Estimates for ideal, clean interfaces

{"formula": "TiS2(0001) with a CoGa3(111) overlayer", "xc": "ML-r²SCAN+rVV10", "remark": "this method failed a lab check: work of separation", "work of separation [J m⁻²]": 1.03}
{"formula": "Ta2N(0001) with a Ti2AlC(0001) overlayer", "xc": "ML-r²SCAN+rVV10", "work of separation [J m⁻²]": 6.36}
{"formula": "Os(0001) with a rock-salt NbN(100) overlayer", "xc": "ML-r²SCAN+rVV10", "work of separation [J m⁻²]": 3.75}
{"formula": "P63/mmc Tb(10-10) on P4/nmm ZrS(001)", "xc": "ML-r²SCAN+rVV10", "work of separation [J m⁻²]": 1.97}
{"formula": "P-6m2 MoP(10-10) on Fm-3m NaBr(100)", "xc": "ML-r²SCAN+rVV10", "remark": "this method failed a lab check: work of separation", "work of separation [J m⁻²]": 0.23}
{"formula": "Pnma Pt3Ge2(001) on I4/mmm NbGa3(101)", "xc": "ML-r²SCAN+rVV10", "work of separation [J m⁻²]": 2.45}
{"formula": "RbNdS2(10-14) with a ZrCoBi(110) overlayer", "xc": "ML-r²SCAN+rVV10", "work of separation [J m⁻²]": 0.88}
{"formula": "VIr3(100) with a HoMg(100) overlayer", "xc": "ML-r²SCAN+rVV10", "work of separation [J m⁻²]": 4.65}
{"formula": "Ba2ZnAs2(010) with a Re(0001) overlayer", "xc": "ML-r²SCAN+rVV10", "remark": "this method failed a lab check: work of separation", "work of separation [J m⁻²]": 1.38}
{"formula": "Ca4As2O(101) with a PbO(100) overlayer", "xc": "ML-r²SCAN+rVV10", "work of separation [J m⁻²]": 0.57}
{"formula": "VN(100) with a MoSi2(001) overlayer", "xc": "ML-r²SCAN+rVV10", "work of separation [J m⁻²]": 1.94}
{"formula": "Ta(111) with a ZrB2(10-11) overlayer", "xc": "ML-r²SCAN+rVV10", "work of separation [J m⁻²]": 3.92}
{"formula": "R-3c GaF3(0001) on R-3m Ba3P2O8(0001)", "xc": "ML-r²SCAN+rVV10", "work of separation [J m⁻²]": 0.49}
{"formula": "Ce(111) on NaCl(001) (rock salt structure)", "xc": "ML-r²SCAN+rVV10", "remark": "this method failed a lab check: a work of adhesion's change between two substrates", "work of separation [J m⁻²]": 0.54}
{"formula": "ZrMo2(110) with a Nb3Pt(110) overlayer", "xc": "ML-r²SCAN+rVV10", "work of separation [J m⁻²]": 5.63}
{"formula": "AlSb(110) with a Rh2S3(010) overlayer", "xc": "ML-r²SCAN+rVV10", "work of separation [J m⁻²]": 1.67}
{"formula": "CuAl2(101) with an Ag(111) overlayer", "xc": "ML-r²SCAN+rVV10", "work of separation [J m⁻²]": 2.12}
{"formula": "Im-3m Cr(100) on P4/nmm SrTiN2(001)", "xc": "ML-r²SCAN+rVV10", "remark": "this method failed a lab check: work of separation", "work of separation [J m⁻²]": 1.12}
{"formula": "Zr2Se(100) with a Rh(100) overlayer", "xc": "ML-r²SCAN+rVV10", "work of separation [J m⁻²]": 3.92}
{"formula": "Os(0001)–La2SiO5(100) interface", "xc": "ML-r²SCAN+rVV10", "remark": "this method failed a lab check: a work of adhesion's change between two substrates", "work of separation [J m⁻²]": 1}
{"formula": "Fm-3m KF(100) on Pm-3m SrTiO3(110)", "xc": "ML-r²SCAN+rVV10", "work of separation [J m⁻²]": 0.39}
{"formula": "Pm(0001) with a HoRh(111) overlayer", "xc": "ML-r²SCAN+rVV10", "work of separation [J m⁻²]": 2.93}
{"formula": "Fm-3m Rh(100) on Pm-3n V3Ge(100)", "xc": "ML-r²SCAN+rVV10", "work of separation [J m⁻²]": 5.58}
{"formula": "P-3m1 PtTe2(0001) on I41md NbAs(101)", "xc": "ML-r²SCAN+rVV10", "work of separation [J m⁻²]": 1}
{"formula": "AgInSe2(110) with a TaNi2(001) overlayer", "xc": "ML-r²SCAN+rVV10", "remark": "this method failed a lab check: work of separation", "work of separation [J m⁻²]": 2.17}
{"formula": "RuTe2(100) with an YGe3(010) overlayer", "xc": "ML-r²SCAN+rVV10", "remark": "this method failed a lab check: work of separation", "work of separation [J m⁻²]": 1.8}
{"formula": "P63/mmc PdTe(0001) on P-62m Pd2Si(0001)", "xc": "ML-r²SCAN+rVV10", "work of separation [J m⁻²]": 2.33}
{"formula": "β-Co(110) with a NbRh3(100) overlayer", "xc": "ML-r²SCAN+rVV10", "work of separation [J m⁻²]": 4.57}
{"formula": "Ba3P2O8(0001) with a SrPd5(0001) overlayer", "xc": "ML-r²SCAN+rVV10", "remark": "this method failed a lab check: work of separation", "work of separation [J m⁻²]": 1.08}
{"formula": "WSi2(001) with a TaB(010) overlayer", "xc": "ML-r²SCAN+rVV10", "work of separation [J m⁻²]": 5.56}
{"formula": "LaTaO4(100) with a ZrGeTe4(010) overlayer", "xc": "ML-r²SCAN+rVV10", "work of separation [J m⁻²]": 0.33}
{"formula": "CrSBr(001) with an InP(110) overlayer", "xc": "ML-r²SCAN+rVV10", "work of separation [J m⁻²]": 0.19}